# Predictions of a model fitted to DFT for possibly hypothetical materials (not calculations)

Within ML-r²SCAN+rVV10, the (106) surface plane of Pd5YCaGe2 (space group P4/mmm) is found to have a specific surface energy of 1.38 J m⁻².

Within ML-r²SCAN+rVV10, ordered K0.5Rb0.5AgSnBr6 (space group P312) is found to have an estimated band gap E_g of 1.28 eV.

amorphous Hf49Si28Ti23 oxynitride with 25% N was studied in ML-r²SCAN+rVV10 (remark: a learned potential made the glass), where its E equals 139 GPa.

amorphous Si73Co27 oxynitride with 14% N was studied in ML-r²SCAN+rVV10 (remark: a learned potential made the glass), where its E equals 84 GPa.